These calculated values have been blurred a little, so none is exact

[approximate HSE06] wurtzite GaN (space group P63mc), single F interstitial paired with B on the Ga sublattice at nearest-neighbour distance (remark: B_Ga–F_i can rearrange into a lower defect; F_i can rearrange into a lower defect): pair binding energy (B_Ga(0) + F_i(0) → B_Ga–F_i(0)) = 1.61 eV
[approximate HSE06] α-quartz SiO2 (space group P3221), Al_Si-B_Si complex: binding energy (positive if they attract) (Al_Si(-1) + B_Si(0) → Al_Si–B_Si(-1)) = 0.44 eV
[approximate HSE06 hybrid DFT] 4H-SiC (space group P63mc), vanadium (V, which isn't a vacancy) on Si's site next to interstitial F: binding energy E_b (isolated defects minus complex) for vanadium(Si)^{×} + F(i)′ -> (vanadium(Si)–F(i))′ = 1.2 eV